Machine-learning estimates, not calculations

Q: What does ML-predicted r2SCAN+rVV10 give for a film of scandium monosilicide (001) on palladium monosilicide (101)?
A: The interface separation energy is 2.3 J/m².

Q: What does ML-predicted r2SCAN+rVV10 give for a film of cobalt monoboride (110) on lanthanum rhodate (001) (remark: this method failed a lab check: work of separation)?
A: The interface separation energy is 3.3 J/m².

Task: estimate the ML-predicted r2SCAN+rVV10 result for a film of barium zinc oxysulfide (010) on lithium peroxide (101̄0).
Answer: interface separation energy 0.4 J/m²

Q: What does ML-predicted r2SCAN+rVV10 give for Pnma SrGd2O4(001) on F-43m CdSe(110)?
A: The interface separation energy is 0.5 J/m².

Q: What does ML-predicted r2SCAN+rVV10 give for Pm-3m Pd3Sn(111) on P-3m1 MgBr2(0001) (remark: this method failed a lab check: work of separation)?
A: The interface separation energy is 0.4 J/m².

Q: What does ML-predicted r2SCAN+rVV10 give for I4/mcm CuAl2(101) on Cmcm SrSn(001)?
A: The interface separation energy is 1.4 J/m².

Task: estimate the ML-predicted r2SCAN+rVV10 result for an iridium(001)/rock salt-type zirconium nitride (001) stack (remark: this method has passed no lab check, and failed one on pairs that react).
Answer: work of interfacial separation per unit area 4.1 J/m²

Q: What does ML-predicted r2SCAN+rVV10 give for a film of scandium trialuminide (111) on praseodymium hexaboride (111)?
A: The interface separation energy is 2.8 J/m².

Task: estimate the ML-predicted r2SCAN+rVV10 result for a film of Ti₃AlC(110) on trigonal silica(101̄1) (remark: this method failed a lab check: work of separation).
Answer: interface separation energy 3.2 J/m²

Task: estimate the ML-predicted r2SCAN+rVV10 result for a film of strontium nitride iodide (0001) on molybdenum diselenide (0001).
Answer: interface separation energy 0.2 J/m²

Task: estimate the ML-predicted r2SCAN+rVV10 result for Pnma MoGe2(001) on R-3c TeO3(11-20) (remark: this method failed a lab check: work of separation).
Answer: interface separation energy 3.6 J/m²

Q: What does ML-predicted r2SCAN+rVV10 give for a film of tantalum diarsenide (201̄) on Gd₂BiO₂(001)?
A: The interface separation energy is 2.7 J/m².

Task: estimate the ML-predicted r2SCAN+rVV10 result for P63/mmc Nb2AlC(0001) on Pm-3m TmTl(110).
Answer: interface separation energy 3.1 J/m²

Task: estimate the ML-predicted r2SCAN+rVV10 result for a film of yttrium monoselenide (100) on tetragonal barium titanate (100) (remark: this method failed a lab check: work of separation).
Answer: interface separation energy 2.6 J/m²

Task: estimate the ML-predicted r2SCAN+rVV10 result for Fm-3m AgCl(110) on F-43m ZnSe(110).
Answer: interface separation energy 1 J/m²

Task: estimate the ML-predicted r2SCAN+rVV10 result for a film of CaAg(001) on monoclinic molybdenum dioxide (010).
Answer: interface separation energy 2 J/m²

Task: estimate the ML-predicted r2SCAN+rVV10 result for P63/mmc Ti2GaN(0001) on Pm-3m YPt3(111).
Answer: interface separation energy 5.4 J/m²

Q: What does ML-predicted r2SCAN+rVV10 give for a film of platinum silicide (011) on gold(100)?
A: The interface separation energy is 2.5 J/m².

Task: estimate the ML-predicted r2SCAN+rVV10 result for F-43m GaAs(100) on Pnma SrHfO3(101).
Answer: interface separation energy 1.3 J/m²

Q: What does ML-predicted r2SCAN+rVV10 give for a cobalt(0001)/tantalum nitride (101̄1) (ε-TaN type) stack (remark: this method has passed no lab check, and failed one on pairs that react)?
A: The work of interfacial separation per unit area is 3.5 J/m².